Surrogate-model predictions for materials that may not exist:

formula & theory & remark & result \\
\hline
MgS0.5Se0.5/GaAs0.125P0.625Sb0.25 on GaAs0.25P0.75(001) & ML-HSE06 with spin–orbit coupling & this method failed a lab check & conduction band offset Ec(GaAs0.125P0.625Sb0.25) − Ec(MgS0.5Se0.5) -0.06 eV \\
GaSb0.625As0.375/Al0.8125In0.1875As heterostructure, (001) orientation, at the in-plane lattice constant of Al0.5Ga0.5Sb & ML-HSE06 with spin–orbit coupling & this method failed a lab check & conduction band offset Ec(In0.1875Al0.8125As) − Ec(GaAs0.375Sb0.625) 0.37 eV \\
Hg0.25Zn0.75S0.0625Te0.9375/InSb0.125As0.875 heterostructure, (110) orientation, at the in-plane lattice constant of InAs & ML-HSE06 with spin–orbit coupling & this method failed a lab check & conduction band offset Ec(InAs0.875Sb0.125) − Ec(Hg0.25Zn0.75S0.0625Te0.9375) -1.00 eV \\
AlP0.25As0.75/GaSb0.4375P0.5625 heterostructure, (001) orientation, at the in-plane lattice constant of GaAs & ML-HSE06 with spin–orbit coupling & this method failed a lab check & conduction band offset Ec(GaP0.5625Sb0.4375) − Ec(AlAs0.75P0.25) 0.40 eV \\